Machine-learning estimates, not calculations

{"compound": "4H-SiC", "system": "Al at a site normally held by Si and Co occupying one C site side by side", "method": "surrogate HSE06", "remark": "shallow levels aren't counted", "CBM-referenced depth of ε(+2/+1) [eV]": 2.28}
{"compound": "Hf0.5Zr0.5O2 in hafnia's polar orthorhombic form, with Hf and Zr in alternate (001) planes", "system": "nearest-neighbor pair of W replacing a Hf atom and Cu on the Hf site", "method": "surrogate HSE06", "remark": "shallow levels aren't counted", "ε(-5/-6) measured down from the conduction band edge [eV]": 0.21}
{"compound": "silicon", "system": "N on Si's site next to interstitial Fe", "method": "ML-predicted HSE06", "remark": "shallow levels aren't counted", "charge transition level (0/-1) below the conduction band minimum [eV]": 0.04}